ML-HSE06+SOC gives a Cd₀.₁₂₅Mg₀.₈₇₅S₀.₅Se₀.₅/MgS₀.₃₁₂₅Se₀.₄₃₇₅Te₀.₂₅ heterostructure on a (001) Zn₀.₃₁₂₅Mg₀.₆₈₇₅Se substrate (remark: this method failed a lab check) a valence band offset (Cd₀.₁₂₅Mg₀.₈₇₅S₀.₅Se₀.₅ relative to MgS₀.₃₁₂₅Se₀.₄₃₇₅Te₀.₂₅) of -0.82 eV.